Estimated by a model fitted to DFT

ML-predicted HSE06 gives a nearest-neighbor Al_Hf–Fe_Hf pair in o-HfO₂ (space group Pca2₁, No. 29) (remark: shallow levels aren't counted) a double acceptor level (2−/−) below Ec of 4.44 eV.